Estimated by a model fitted to DFT

Within ML-estimated r2SCAN+rVV10, orthorhombic V2B3(111) on orthorhombic Nb3B4(001) is found to have an interfacial work of separation of 4.2 J/m2.
cubic ScNiBi(110) on monoclinic PbTi3O7(100) was studied in ML-estimated r2SCAN+rVV10, where its interfacial work of separation equals 1.2 J/m2.
cubic YB12(110) on B2 YbIn(110) was studied in ML-estimated r2SCAN+rVV10, where its interfacial work of separation equals 3 J/m2.
tetragonal NbAs(103) on D03 LaMg3(110) was studied in ML-estimated r2SCAN+rVV10, where its interfacial work of separation equals 2.3 J/m2.
L21 Co2MnSn(111) on monoclinic AlNbO4(001) was studied in ML-estimated r2SCAN+rVV10 (remark: this method failed a lab check: work of separation), where its interfacial work of separation equals 1.2 J/m2.
Hf(0001)/FeB-structured ZrSi(210) was studied in ML-estimated r2SCAN+rVV10 (remark: this method has passed no lab check, and failed one on pairs that react), where its interfacial work of separation equals 3.7 J/m2.
I41/amd YSi2(001) on Pm-3m PrCd(111) was studied in ML-estimated r2SCAN+rVV10, where its interfacial work of separation equals 2.2 J/m2.
Li(110)/B-terminated aluminium diboride-structured MgB2(0001) was studied in ML-estimated r2SCAN+rVV10 (remark: this method has passed no lab check, and failed one on pairs that react), where its interfacial work of separation equals 4.3 J/m2.
Within ML-estimated r2SCAN+rVV10, rhombohedral Bi3Se4(0001) on hexagonal MnTe(0001) (remark: this method failed a lab check: work of separation) is found to have an interfacial work of separation of 0.4 J/m2.
Within ML-estimated r2SCAN+rVV10, fcc Cu(111) on hexagonal InGaO3(10-10) (remark: this method failed a lab check: work of separation) is found to have an interfacial work of separation of 1.2 J/m2.
cubic LaSn3(111) on monoclinic TaAs2(10-1) was studied in ML-estimated r2SCAN+rVV10, where its interfacial work of separation equals 1.3 J/m2.
Within ML-estimated r2SCAN+rVV10, ε-Ni3N(0001) on cubic MgPd(111) is found to have an interfacial work of separation of 3.4 J/m2.
rhombohedral Sb(0001) on ε-GaSe(0001) was studied in ML-estimated r2SCAN+rVV10 (remark: this method failed a lab check: work of separation), where its interfacial work of separation equals 0.2 J/m2.
cubic PbF2(111) on t-HfO2(100) was studied in ML-estimated r2SCAN+rVV10, where its interfacial work of separation equals 1.4 J/m2.
P3112 V6C5(0001) on R-3m Ca2AsI(0001) was studied in ML-estimated r2SCAN+rVV10 (remark: this method failed a lab check: work of separation), where its interfacial work of separation equals 0.7 J/m2.
P63/mmc Tm(10-10) on I4/m Nb21S8(110) was studied in ML-estimated r2SCAN+rVV10, where its interfacial work of separation equals 3.2 J/m2.
tetragonal Nb4O5(101) on hexagonal Cd(0001) was studied in ML-estimated r2SCAN+rVV10, where its interfacial work of separation equals 1.3 J/m2.
Within ML-estimated r2SCAN+rVV10, hexagonal Hf(10-10) on D8m V5Si3(101) is found to have an interfacial work of separation of 4.5 J/m2.
Within ML-estimated r2SCAN+rVV10, cubic YP(100) on cubic MgAl2O4(100) (remark: this method failed a lab check: work of separation) is found to have an interfacial work of separation of 1.9 J/m2.
Within ML-estimated r2SCAN+rVV10, orthorhombic SrZrO3(010) on tetragonal Cu2ZnSnSe4(100) is found to have an interfacial work of separation of 0.5 J/m2.
Within ML-estimated r2SCAN+rVV10, tetragonal TiAl(101) on tetragonal Ti3Ge(101) is found to have an interfacial work of separation of 3.5 J/m2.
Within ML-estimated r2SCAN+rVV10, antifluorite Ir2P(111) on tetragonal Nb4O5(201) is found to have an interfacial work of separation of 2.4 J/m2.
Within ML-estimated r2SCAN+rVV10, CsCl-type HoMg(110) on monoclinic HfSe3(001) (remark: this method failed a lab check: work of separation) is found to have an interfacial work of separation of 2.5 J/m2.
hexagonal C(0001) on tetragonal Nb4O5(201) was studied in ML-estimated r2SCAN+rVV10, where its interfacial work of separation equals 0.4 J/m2.
hexagonal V2AlC(0001) on rhombohedral RbLuO2(0001) was studied in ML-estimated r2SCAN+rVV10 (remark: this method failed a lab check: work of separation), where its interfacial work of separation equals 0.6 J/m2.
Within ML-estimated r2SCAN+rVV10, trigonal Ti2O(0001) on tetragonal CuInSe2(103) (remark: this method failed a lab check: work of separation) is found to have an interfacial work of separation of 3 J/m2.
cubic TiN(100) on cubic PbSe(100) was studied in ML-estimated r2SCAN+rVV10 (remark: this method failed a lab check: work of separation), where its interfacial work of separation equals 0.8 J/m2.
rhombohedral double perovskite Ba2BiSbO6(01-12) on sulvanite-type Cu3TaTe4(100) was studied in ML-estimated r2SCAN+rVV10, where its interfacial work of separation equals 0.8 J/m2.
β-Ta2N(0001) on TaN(10-10) (P-62m) was studied in ML-estimated r2SCAN+rVV10, where its interfacial work of separation equals 6.2 J/m2.
Within ML-estimated r2SCAN+rVV10, tetragonal Nb5Te4(110) on rhombohedral Y2C(0001) is found to have an interfacial work of separation of 1.7 J/m2.
cubic CeO2(111) on trigonal CaI2(0001) was studied in ML-estimated r2SCAN+rVV10, where its interfacial work of separation equals 0.2 J/m2.
cubic GaN(111)A on rhombohedral KLaO2(0001) was studied in ML-estimated r2SCAN+rVV10, where its interfacial work of separation equals 0.7 J/m2.